Estimates for ideal, clean interfaces

According to ML-r²SCAN+rVV10, a Ccce AuSn4 (110)/Fm-3m ZrN (100) junction has a work of separation of 1.33 J/m2.

According to ML-r²SCAN+rVV10, a Fm-3m Pd (100)/P63/mmc Nb2GaC (0001) junction has a work of separation of 5.64 J/m2.

According to ML-r²SCAN+rVV10, P63/mmc MnBi(10-10) on I41/amd MoB(001) has a work of separation of 2 J/m2.

At the ML-r²SCAN+rVV10 level, a Cmcm ScGe (111)/P63/mmc ZrNi3 (0001) junction shows a work of separation of 2.8 J/m2.

At the ML-r²SCAN+rVV10 level, Fd-3m PrMg2(111) on Fm-3m Ca(110) shows a work of separation of 1.32 J/m2.

According to ML-r²SCAN+rVV10, an I4/mcm Ta5Si3 (101)/I4/mcm Ta2Ni (211) junction has a work of separation of 4.62 J/m2.

At the ML-r²SCAN+rVV10 level, a Fm-3m ScB12 (110)/I-42d CuGaS2 (110) junction (remark: this method failed a lab check: work of separation) shows a work of separation of 2.15 J/m2.

At the ML-r²SCAN+rVV10 level, Fm-3m HfO2(110) on Cc Cu2SiS3(010) shows a work of separation of 1.94 J/m2.

At the ML-r²SCAN+rVV10 level, Fm-3m LaMg3(110) on P63/mmc Zn(0001) shows a work of separation of 1.77 J/m2.

At the ML-r²SCAN+rVV10 level, a P2/c GdTaO4 (001)/Pnma LaRhO3 (100) junction shows a work of separation of 1.96 J/m2.

At the ML-r²SCAN+rVV10 level, Fe (110) bonded to Si2N2O (010) (sinoite type) (remark: this method failed its lab check) shows a work of separation of 2.69 J/m2.

According to ML-r²SCAN+rVV10, a F-43m BP (100)/Fm-3m BaTe (100) junction has a work of separation of 0.98 J/m2.